| Crystal | Symmetry | Method | Modulus of elasticity in shear [GPa] |
|---|---|---|---|
| IrNaCs3O4 | C2/c | ML-r²SCAN+rVV10 | 15 |